crystal; functional; remark; ideal work of separation (W_sep) [J m⁻²]
M′-fergusonite-type YTaO4(010) with a La(111) overlayer; ML-r2SCAN+rVV10; this method failed a lab check; 1.29